crystal & space group & theory & bulk modulus [GPa] \\
\hline
Cu4CoNb7As2O26 & P1 & ML-r2SCAN+U+rVV10 & 140 \\
IrNiAsO6 & P-31c & ML-r2SCAN+U & 165 \\
Rh4Pt4Re4InTi3 & R3m & ML-DFT-r2SCAN & 267 \\
AlLa3Se6 & Cmc21 & ML-DFT-r2SCAN & 51 \\